- Zr4GeC2Te (P-6m2): ML-r²SCAN plasma energy ħω_p 3.80 eV
- rock salt bismuth monoselenide, Bi_Se + Se_Bi antisite pair, charge: 0: ML-r2SCAN+rVV10 formation energy of a close antisite pair 0.19 eV
- Zn2RhSe3F5 (P42/m): ML-r2SCAN+rVV10 electron effective mass m* 1.15 m0
- Cu2O (111) covered by Hf3AlN (010): ML-r2SCAN+rVV10 (remark: this method failed a lab check) work of separation W_sep 4.90 J/m2
- cadmium(II) sulfide (Fm-3m), sulfur vacancy (V_S), in the growth that favours it most: ML-r2SCAN with HSE06 band edges (remark: further charges may be stable) formation energy ΔE_f with the Fermi level at the center of the bandgap -0.60 eV
- Sn (100)/La2SiO5 (−101): ML-r2SCAN+rVV10 with HSE06 band edges Φ_Bn 2.78 eV
- In0.625Al0.375P/Al0.3125Ga0.6875As on InP(110): ML-HSE06 + spin-orbit coupling (remark: this method failed a lab check) valence band lineup (In0.625Al0.375P measured from Al0.3125Ga0.6875As) -0.50 eV
- SrSi4O9 (P-6c2), aluminum-for-silicon substitution (Al_Si): ML-r2SCAN with HSE06 band edges (remark: further charges may be stable) (0/-1) defect level above the top of the valence band 1.62 eV
- VN (100)/1L-WS2 contact: ML-r2SCAN+rVV10 with HSE06 band edges (remark: this method failed a lab check) Φ_Bn 0.30 eV
- Ir4Ga3Li12O18 (I2_13): ML-HSE06 high-frequency dielectric constant ε_∞ 5.68
- P-6m2 NbN(10-11) on Cmcm Y3Ge4(001): ML-r2SCAN+rVV10 (remark: this method failed a lab check) work of separation W_sep 3.02 J/m2
- FeSb2F12 (010) (P-1), from the bulk band edges: ML-r2SCAN+U+rVV10 IP 8.04 eV
- amorphous Ge0.46Si0.11Te0.29Se0.14: ML-r2SCAN+D3 (remark: a learned potential made the glass) predicted bandgap without tail states 1.15 eV
- amorphous Sc0.57Si0.37Al0.06O1.69: ML-HSE06 (remark: a learned potential made the glass) predicted band gap including tail states 5.49 eV
- amorphous Si0.65Ta0.35O2.17: ML-r2SCAN with HSE06's shift (remark: a learned potential made the glass; this method failed a lab check) predicted Tauc gap 5.27 eV
- Cmcm YGe3(010) on P63mc CdS(11-20): ML-r2SCAN+rVV10 (remark: this method failed a lab check) work of separation W_sep 1.55 J/m2